SrAg₃As₂ (C2/m) was studied in ML-r²SCAN, where its free-carrier plasma frequency equals 2.29 eV. Within ML-r²SCAN, BaLa11Al3Zn3Cu (P3m1) is found to have a free-carrier plasma frequency of 1.70 eV. Within ML-r²SCAN, SrSc3Ni2Pd2Au10 (P1) is found to have a free-carrier plasma frequency of 3.27 eV. Sr₅Ga₆Fe₄Si₄ (P4/nmm) was studied in ML-r²SCAN, where its free-carrier plasma frequency equals 2.37 eV. Within ML-r2SCAN+rVV10, Pb₂NbSe₂ (R3m) is found to have a free-carrier plasma frequency of 3.99 eV. MgMn₄Ga₈ (I4/mmm) was studied in ML-r²SCAN, where its free-carrier plasma frequency equals 3.37 eV. VGeAl (P3212) was studied in ML-r²SCAN, where its free-carrier plasma frequency equals 2.04 eV. Nb₂Se (C2/m) was studied in ML-r²SCAN, where its free-carrier plasma frequency equals 2.46 eV.